Values estimated by a neural network for possibly hypothetical materials (not first-principles results).

HfV5Ga6 [C2/m]
functional: ML-DFT-r2SCAN
lowest free-carrier plasma energy: 2.1 eV